LiRbS [#63] / ML-r²SCAN (remark: without LO-TO splitting) / top zone-centre optical mode 431 cm^-1
Ba3Hf2ZrO9 [#1] / ML-r²SCAN (remark: without LO-TO splitting) / top zone-centre optical mode 799 cm^-1
SrBiF5 [#9] / ML-r²SCAN (remark: without LO-TO splitting) / top zone-centre optical mode 454 cm^-1
samarium pyrosilicate [#4] / ML-r²SCAN (remark: without LO-TO splitting) / top zone-centre optical mode 1067 cm^-1
Sr3MgTiWO9 [P63mc] / ML-r2SCANh (remark: without LO-TO splitting) / top zone-centre optical mode 891 cm^-1
Cs3Ti2Br9 [#36] / ML-r2SCAN+U+rVV10 (remark: without LO-TO splitting) / top zone-centre optical mode 276 cm^-1
Be8SnTe10 [P-4m2] / ML-r2SCAN+rVV10 (remark: without LO-TO splitting) / top zone-centre optical mode 562 cm^-1
K3LaP2S8 [P21/c] / ML-r2SCAN+rVV10 (remark: without LO-TO splitting) / top zone-centre optical mode 608 cm^-1
P3Co [Fm-3m] / ML-r²SCAN (remark: without LO-TO splitting) / top zone-centre optical mode 457 cm^-1
Cs2Zn4V4O15 [#15] / ML-PBEsol+U (remark: without LO-TO splitting) / top zone-centre optical mode 969 cm^-1
Pa2N3Br [#12] / ML-r2SCAN+rVV10 (remark: without LO-TO splitting) / top zone-centre optical mode 717 cm^-1
SrFe2(As2O7)2 [C2] / ML-r2SCAN+U (remark: without LO-TO splitting) / top zone-centre optical mode 941 cm^-1
AgClF6 [#166] / ML-r²SCAN (remark: without LO-TO splitting) / top zone-centre optical mode 609 cm^-1
Bi2OS2 [#1] / ML-r2SCAN+rVV10 (remark: without LO-TO splitting) / top zone-centre optical mode 509 cm^-1
Fe3Ni2 [#123] / ML-r²SCAN (remark: without LO-TO splitting) / top zone-centre optical mode 298 cm^-1
Ca3Ir2O9 [#167] / ML-r²SCAN (remark: without LO-TO splitting) / top zone-centre optical mode 775 cm^-1